ML-DFT-PBEsol predicts that Nb₂SnNiAs₂ (No. 115) has an enthalpy of formation of -0.45 eV/atom.
ML-r2SCAN with HSE06 band edges predicts that La on Y's site in YPO4 (I41/amd) (in the growth that favours it most) (remark: further charges may be stable) has a formation energy (EF = Eg/2) of 0.52 eV.
ML-DFT-r2SCAN gives Sn₃TiO₈ (No. 2) an optical dielectric constant calculated with r2SCAN of 4.72.
an ML model of a dielectric-dependent hybrid + SOC predicts that the NaSbO₃–CaHfO₃ heterointerface on KNbO₃(001) (remark: this method failed a lab check) has a conduction band offset (CaHfO₃ relative to NaSbO₃) of 3.95 eV.
ML-r2SCAN+D3 predicts that melt-quenched amorphous Te₇₅Ge₁₅Sb₁₀ (remark: a learned potential made the glass) has a ΔE_form of 0.06 eV/atom.
ML-DFT-r2SCAN predicts that FrSbO(OH)₄ (No. 107) has an optical dielectric constant of 2.71.
ML-r2SCAN+rVV10 with HSE06 band edges predicts that the LaLuO₃(100)/RbLaO₂(101̄4) heterojunction has a valence band offset (LaLuO₃ relative to RbLaO₂) of -0.48 eV.
ML-DFT-r2SCAN gives Ca₄Sn₂Bi₂₄RuRh₈ (No. 119) a plasma frequency of 2.18 eV.
ML-DFT-r2SCAN gives the (100) surface plane of Ca₂Ni₂Si (No. 43) a specific surface energy of 1.04 J m-2.
ML-HSEsol gives Ag₂S (disilver sulfide) (No. 63) a static dielectric constant of 11.6.
ML-DFT-r2SCAN gives CePt₂In₇ (No. 10) a plasma frequency of 3.60 eV.
ML-r2SCAN, quasi-harmonic to first order gives Ba₈AlGe₆Bi (No. 6) a mean linear thermal expansion coefficient at room temperature from r2SCAN of 16.0 ppm/K.